{"formula": "Zr3Si2GeO12", "sg": "P-1, triclinic", "xc": "ML-r²SCAN", "electronic permittivity": 4.17}
{"formula": "Sm3Y6Bi5O21", "sg": "Amm2", "xc": "ML-HSE", "electronic permittivity": 4.38}
{"formula": "Li6AcDyY2Sb6", "sg": "Cm, monoclinic", "xc": "ML-HSE06, on the structure from r2SCANh", "electronic permittivity in HSE06": 12.4}
{"formula": "Lu2SiO5", "sg": "C2/c", "xc": "ML-r²SCAN", "electronic permittivity by r2SCAN": 3.30}
{"formula": "Ti3Se5O15", "sg": "Cmc21", "xc": "ML-r²SCAN", "electronic permittivity by r2SCAN": 4.33}
{"formula": "BaCuNSe3", "sg": "P6_3/m, hexagonal", "xc": "ML-HSE", "electronic permittivity": 5.87}
{"formula": "SrB4O7", "sg": "P4mm, tetragonal", "xc": "ML-HSE", "electronic permittivity": 2.96}
{"formula": "Na8Ca7ZnAs8", "sg": "Cmcm, orthorhombic", "xc": "ML-HSE", "electronic permittivity": 7.01}
{"formula": "La3Sc2AsS6", "sg": "Cmc2_1, orthorhombic", "xc": "ML-r2SCANh", "electronic permittivity": 7.63}
{"formula": "SrP6N12H4", "sg": "Cmce", "xc": "ML-HSE", "electronic permittivity": 3.64}
{"formula": "PbGe3Se4", "sg": "Pm, monoclinic", "xc": "ML-r²SCAN", "electronic permittivity by r2SCAN": 13.7}
{"formula": "Ho3Ga3Te5O6", "sg": "P321, trigonal", "xc": "ML-r²SCAN", "electronic permittivity by r2SCAN": 8.4}